Estimates, from a fitted model

ML-estimated band gap [electronvolts]
La2Hf2O5Se2 2.5
NaEuAs 0.77
TmSbPd 0.20
K2Nb4O11 3.6
Y3BWO9 3.9
rhombohedral Ag0.65Bi0.45I1.8Br0.2 (R-3m) 1.6
Ce1.19N0.66Pb0.81O2.28 2.1
CdZrO3 4.3
Li4SiPb2O8 3.0
Ag3OF 1.6
cubic Sr3Bi1.06Na0.194N0.776O0.05 (Pm-3m) 0.75
orthorhombic BaP2S6Au2 (Pna2_1) 2.5
Sb1.9Bi0.1O3 3.1
RbNbTe2O7 3.7
Zn0.97Cd0.03SnAs2 0.66
CsTaO3 3.9
Ba2ZnGeMoO8 3.6
HoAl3Bi4O12 3.5
Gd2MgTe4 1.6
NaSbO2F2 4.3
MgNa2H4 4.9
Al2CdSnTe2Se10 1.6
LiSiN6 5.2
Mn0.8Te0.2Se0.9Ge0.1 1.4
Ce3Ag0.85Cu0.15SiS7 2.3
Na2CuO2 1.7
Zr3Ag2H12N6Cl2O3 3.5
V6P6H8C5Se4Cl8 1.7
GaPSe4 2.4
CsBe2Al3O7 7.3
tetragonal Ba2Sr2P2O (I4/mmm) 1.4
monoclinic ErMoS4Cl (C2/m) 1.8